A K-site vacancy in KTlS2 in P21/c (under the most favorable growth conditions for the defect) was studied in ML-r2SCAN with HSE06 band edges (remark: further charges may be stable), where its formation energy in the +2 charge state with the Fermi level at the valence band maximum equals 0.21 eV.
Within ML-r2SCAN with HSE06 band edges, S vacancy in Ba2In5Cu5Pb3S20 in P1 (in the growth that favours it most) (remark: further charges may be stable) is found to have a formation energy in the +2 charge state with the Fermi level at the valence band maximum of -0.24 eV.
Within ML-r2SCAN+rVV10 with HSE06 band edges, a Ca-site vacancy in BaCa7Te8 in P63mc (under the most favorable growth conditions for the defect) (remark: further charges may be stable) is found to have a formation energy in the +2 charge state with the Fermi level at the valence band maximum of 1.51 eV.
Within ML-r2SCAN with HSE06 band edges, N substituting for O in CaIn2O4 in Fd-3m (under the most favorable growth conditions for the defect) (remark: further charges may be stable) is found to have a formation energy in the +2 charge state with the Fermi level at the valence band maximum of 1.40 eV.
Within ML-r2SCAN+rVV10 with HSE06 band edges, a Cd antisite on the Ca site in CaCdO2 in P-4m2 (under the most favorable growth conditions for the defect) (remark: further charges may be stable) is found to have a formation energy in the +2 charge state with the Fermi level at the valence band maximum of -0.15 eV.
Within ML-r2SCAN with HSE06 band edges, Fe substituting for Mo in MoO3 in Pna21 (under the most favorable growth conditions for the defect) (remark: further charges may be stable) is found to have a formation energy in the +2 charge state with the Fermi level at the valence band maximum of 1.07 eV.
Within ML-r2SCAN with HSE06 band edges, Al substituting for Si in SiO2 in P3221 (under the most favorable growth conditions for the defect) (remark: further charges may be stable) is found to have a formation energy in the +2 charge state with the Fermi level at the valence band maximum of 2.13 eV.
Within ML-r2SCAN+rVV10 with HSE06 band edges, a Ga antisite on the Al site in Sr2GaAlS5 in Cmc21 (under the most favorable growth conditions for the defect) (remark: further charges may be stable) is found to have a formation energy in the +2 charge state with the Fermi level at the valence band maximum of 0.04 eV.
Within ML-r2SCAN with HSE06 band edges, interstitial Mg in MgSeO4 in C2/m (under the most favorable growth conditions for the defect) (remark: further charges may be stable) is found to have a formation energy in the +2 charge state with the Fermi level at the valence band maximum of -2.29 eV.
N on O's site in InAlO3 in P63/mmc (in the growth that favours it most) was studied in ML-r2SCAN with HSE06 band edges (remark: further charges may be stable), where its formation energy in the +2 charge state with the Fermi level at the valence band maximum equals 1.40 eV.
Within ML-r2SCAN with HSE06 band edges, O vacancy in MgSiO3 in R-3 (in the growth that favours it most) (remark: further charges may be stable) is found to have a formation energy in the +2 charge state with the Fermi level at the valence band maximum of -5.68 eV.
V on Al's site in AlVO4 in C2/m (in the growth that favours it most) was studied in ML-r2SCAN with HSE06 band edges (remark: further charges may be stable), where its formation energy in the +2 charge state with the Fermi level at the valence band maximum equals -4.39 eV.
Within ML-r2SCAN with HSE06 band edges, C on O's site in HfO2 in P42/nmc (in the growth that favours it most) (remark: further charges may be stable) is found to have a formation energy in the +2 charge state with the Fermi level at the valence band maximum of -2.45 eV.
Pr substituting for K in CsK2N in Fm-3m (under the most favorable growth conditions for the defect) was studied in ML-r2SCAN+rVV10 with HSE06 band edges (remark: further charges may be stable), where its formation energy in the +2 charge state with the Fermi level at the valence band maximum equals 0.05 eV.
Within ML-r2SCAN with HSE06 band edges, a Ge-site vacancy in Be2Ge2As3P in C2 (under the most favorable growth conditions for the defect) (remark: further charges may be stable) is found to have a formation energy in the +2 charge state with the Fermi level at the valence band maximum of 2.09 eV.
Interstitial Sb in Zn3SbS2 in Cc (under the most favorable growth conditions for the defect) was studied in ML-r2SCAN with HSE06 band edges (remark: further charges may be stable), where its formation energy in the +2 charge state with the Fermi level at the valence band maximum equals 2.23 eV.
Within ML-r2SCAN with HSE06 band edges, Cr substituting for Ge in CaGe4O9 in C2 (under the most favorable growth conditions for the defect) (remark: further charges may be stable) is found to have a formation energy in the +2 charge state with the Fermi level at the valence band maximum of -3.64 eV.
Interstitial S in Hg4BeS5 in I-4 (under the most favorable growth conditions for the defect) was studied in ML-r2SCAN with HSE06 band edges (remark: further charges may be stable), where its formation energy in the +2 charge state with the Fermi level at the valence band maximum equals 0.23 eV.
Mn substituting for As in Sr2YAsO6 in P21/c (under the most favorable growth conditions for the defect) was studied in ML-r2SCAN with HSE06 band edges (remark: further charges may be stable), where its formation energy in the +2 charge state with the Fermi level at the valence band maximum equals -0.16 eV.
Within ML-r2SCAN with HSE06 band edges, Co substituting for Al in BaAl(BO3)F2 in P-62c (under the most favorable growth conditions for the defect) (remark: further charges may be stable) is found to have a formation energy in the +2 charge state with the Fermi level at the valence band maximum of -1.00 eV.
Within ML-r2SCAN with HSE06 band edges, interstitial Ba in BaMg3F8 in Pm-3m (under the most favorable growth conditions for the defect) (remark: further charges may be stable) is found to have a formation energy in the +2 charge state with the Fermi level at the valence band maximum of -5.63 eV.
Sc on Mg's site in MgTe in F-43m (in the growth that favours it most) was studied in ML-r2SCAN+rVV10 with HSE06 band edges (remark: further charges may be stable), where its formation energy in the +2 charge state with the Fermi level at the valence band maximum equals -0.61 eV.
Within ML-r2SCAN with HSE06 band edges, Ge vacancy in CaMgGe2Se6 in C2/c (in the growth that favours it most) (remark: further charges may be stable) is found to have a formation energy in the +2 charge state with the Fermi level at the valence band maximum of 0.54 eV.
Within ML-r2SCAN+rVV10 with HSE06 band edges, C substituting for S in Sr2SnS4 in Ama2 (under the most favorable growth conditions for the defect) (remark: further charges may be stable) is found to have a formation energy in the +2 charge state with the Fermi level at the valence band maximum of 1.46 eV.